Machine-learning estimates, not calculations

Na2S (111) (Fm-3m)/BeTe (110) (F-43m) by ML-predicted r2SCAN+rVV10 → work of separation 0.2 J/m²
Nb3Te (110) (Pm-3n)/NbP (103) (I41md) by ML-predicted r2SCAN+rVV10 → work of separation 4.1 J/m²
Al (111)/C54-structured TiSi2 (111) by ML-predicted r2SCAN+rVV10 (remark: this method has passed no lab check, and failed one on pairs that react) → work of separation 1.8 J/m²
TaN (10-10) (P-6m2)/CuAlTe2 (001) (I-42d) by ML-predicted r2SCAN+rVV10 (remark: this method failed a lab check: work of separation) → work of separation 0.4 J/m²
Pm-3m YPt3(110) on P63/mcm Zr5Ge3(10-10) by ML-predicted r2SCAN+rVV10 → work of separation 4.9 J/m²
Ti2O (0001) (P-3m1)/NbAs (001) (I41md) by ML-predicted r2SCAN+rVV10 → work of separation 4.7 J/m²
In (110) (I4/mmm)/Pm (0001) (P63/mmc) by ML-predicted r2SCAN+rVV10 → work of separation 2.1 J/m²
Pa (110) (I4/mmm)/MnPt (101) (P4/mmm) by ML-predicted r2SCAN+rVV10 → work of separation 3.8 J/m²
ZrS (001) (P4/nmm)/Re (10-10) (P63/mmc) by ML-predicted r2SCAN+rVV10 → work of separation 2.2 J/m²
Pd (111) (Fm-3m)/TaGe2 (0001) (P6222) by ML-predicted r2SCAN+rVV10 → work of separation 4.1 J/m²
FePt (001) (P4/mmm)/WN (10-12) (P-6m2) by ML-predicted r2SCAN+rVV10 → work of separation 5.3 J/m²
Pm-3n V3Sn(110) on Fm-3m NaCl(110) by ML-predicted r2SCAN+rVV10 (remark: this method failed a lab check: work of separation) → work of separation 0.9 J/m²